Sc3Al2GaO9 (P212121), at 300 K by ML-r2SCAN -> median vg (heat carriers) 4.63 km/s
Al6Ir2PtW3 (Ama2) by ML-r2SCAN -> lowest unscreened intraband plasma energy over electric-field directions 2.53 eV
HfPt8 (I4/mmm) by ML-r2SCAN -> transverse speed of sound 2.06 km/s
Li2NpO6Sc (R3) by ML-r²SCAN shifted to the HSE06 gap -> direct absorption onset at α = 1 μm⁻¹ 3.22 eV